Machine-learning estimates, not calculations

We ran ML-r2SCAN+rVV10 on a tetragonal YSi₂(001)/cubic HfW₂(110) stack and found that its W_sep is 4.3 J m-2.

When the N-terminated antiperovskite-structured Ti₃AlN(111)/Zr(0001) interface is calculated with ML-r2SCAN+rVV10 (remark: this method has passed no lab check, and failed one on pairs that react), the W_sep is 4.1 J m-2.

We ran ML-r2SCAN+rVV10 on a rhombohedral Sb(0001)/tetragonal Zr₅Te₄(100) stack and found that its W_sep is 0.4 J m-2.

We ran ML-r2SCAN+rVV10 on an orthorhombic CaTi₂O₄(021)/fcc Al(110) stack and found that its W_sep is 2.6 J m-2.

When a CsCl-type ThTe(100)/hexagonal Co(101̄1) stack is calculated with ML-r2SCAN+rVV10, the W_sep is 4.2 J m-2.

When a hexagonal Zr(101̄1)/tetragonal V₃B₂(110) stack is calculated with ML-r2SCAN+rVV10, the W_sep is 4.9 J m-2.

We ran ML-r2SCAN+rVV10 on Pm-3m ScF3(110) on Fm-3m Cs2ZrCl6(110) and found that its W_sep is 0.3 J m-2.

We ran ML-r2SCAN+rVV10 on Im-3m K(111) on Fm-3m Na2Te(111) (remark: this method failed a lab check: work of separation) and found that its W_sep is 0.3 J m-2.